We used a machine-learned model to estimate what the named method would give for every value below; these are not calculations or measurements. Some random noise has been added.

For MoB2(10-14) (rhombohedral MoB2 structure) coated with Au(001), with C at an areal density of 12.8 nm^-2 at the boundary (remark: this method has passed no lab check, and failed one on pairs that react), estimated r2SCAN+rVV10 gives the impurity-modified work of separation as 1.3 J/m2.
If estimated r2SCAN is used for Zr at an interstitial site at the interface between ReSi (relaxed from COD 4124670) and Si(111) (remark: an idealized interface), the resulting best-site segregation energy is -1.5 eV.
The work of adhesion (energy per area to part the interface into relaxed surfaces, leaving the impurity where the energy is lower) that estimated r2SCAN+rVV10 assigns to the W(110)/aluminium diboride-type ScB2(10-11) interface with 3.6 atoms of S per square nanometre (remark: this method has passed no lab check, and failed one on pairs that react) is 2.00 J/m2.
If estimated r2SCAN is used for an interstitial Ag atom sitting between the amorphous La2O3 film and the Si(001) surface (remark: an idealized interface; a learned potential made the glass), the resulting dopant segregation energy is -1.4 eV.
For a system consisting of Ba on the Ge sublattice next to one Ti atom in an interstitial position in Ge, the estimated HSE06 pair binding energy (energy of the isolated neutral defects minus that of the neutral pair) is 2.3 eV.
According to estimated r2SCAN+rVV10, the interfacial work of separation for Li2O(110) (antifluorite structure) covered first with 1.2e15 O atoms per square centimetre and then with Pt(001) (remark: this method failed a lab check: a work of adhesion's change between two substrates) equals 1.81 J/m2.
With estimated HSE06, the binding energy (energy released when two neutral defects form a neutral pair) for the Zr_i defect immediately neighbouring a single Br atom replacing O in α-Al2O3 is -1.1 eV.
The defect-pair binding energy obtained with estimated HSE06 for the Mn-on-Ge substitution in the first coordination shell of Ru occupying one Si site in SiGe (remark: all defects neutral) is about 1.4 eV.
